Compound  Symmetry  Functional  Static dielectric constant
orthorhombic Sr3Zr2O7 (strontium zirconium oxide)  Fdd2, no. 43  ML-r2SCANh  28.6
orthorhombic MgNiPt2O6 (magnesium nickel platinum oxide)  Cmmm, no. 65  ML-r2SCAN  11.8
orthorhombic Li2AlSiO5  Fddd, no. 70  ML-r2SCAN+U and HSE06  8.4
monoclinic Na2VHO2  C2/m, no. 12  ML-r2SCAN  10.2
orthorhombic Li3NbO4 (lithium niobium oxide)  Pmn21, no. 31  ML-r2SCAN  6.37
triclinic Ba2Mg7H18 (barium magnesium hydride)  P-1, no. 2  ML-r2SCAN  12.6
hexagonal Cs5Mg4Sn2SbAs6  P63/mmc, no. 194  ML-r2SCAN and r2SCAN+rVV10  11.8
rhombohedral Ba2PtI2 (barium platinum iodide)  R-3m, no. 166  ML-r2SCAN and r2SCAN+rVV10  10.5
tetragonal Be16SiC3N8  P-421m, no. 113  ML-r2SCAN  13.2
BeAl2GeN4  Pmn21  ML-r2SCAN  8.8
orthorhombic Ca2HgAs2 (calcium mercury arsenide)  Cmc21, no. 36  ML-r2SCAN and r2SCAN+rVV10  20.5
monoclinic ZnCd3SiSn3As8  C2/c, no. 15  ML-r2SCAN  17.1
orthorhombic Be3P2Se3SO4  Ama2, no. 40  ML-r2SCAN  6.6
trigonal InZrTaO6 (indium zirconium tantalum oxide)  P-31c, no. 163  ML-r2SCANh  25.6
rhombohedral Hf2SnO5 (hafnium tin oxide)  R3m, no. 160  ML-r2SCAN  31.3
SnGe7Se16  C2221  ML-r2SCAN and r2SCAN+rVV10  9.0
Na6Sr3Cu2Ge3S13  P31m  ML-r2SCAN  9.8
ScAg3P2S8  C2/c  ML-r2SCAN  10.3
monoclinic Na2PbNiO4 (sodium lead nickel oxide)  P2/m, no. 10  ML-r2SCAN and HSE06  10.9
monoclinic Y3ONS2  C2/m, no. 12  ML-r2SCAN  14.2
AlZnIn3Te7  P-4m2  ML-r2SCAN and r2SCAN+rVV10  11.6
tetragonal RbInH4 (rubidium indium hydride)  I41/a, no. 88  ML-r2SCAN  6.6
orthorhombic CsCuHfSe3 (cesium copper hafnium selenide)  Cmcm, no. 63  ML-r2SCAN and r2SCAN+rVV10  36.3
trigonal Ba3CoNb2O9 (barium cobalt niobium oxide)  P-3m1, no. 164  ML-r2SCAN+U and HSE06  40.2